Surrogate-model predictions for known or invented materials (not first-principles results):

With ML-r2SCAN meta-GGA, we obtain for rhombohedral Ta11Au2C9 (R-3m, rhombohedral) a K0 of 279 GPa. With ML-r2SCAN+rVV10, we obtain for rhombohedral LiBiSe2 (R-3m, rhombohedral) a low-frequency dielectric constant of 92. With ML-r2SCAN meta-GGA, we obtain for Er2CuGe6 (Amm2) a shear modulus of 58 GPa. Calculations on amorphous silicon yttrium titanium oxide (Y/(Si+Y+Ti) = 0.22, Ti/(Si+Y+Ti) = 0.19) with ML-r2SCAN meta-GGA (remark: a learned potential made the glass) yield a form. energy of -3.14 eV/atom.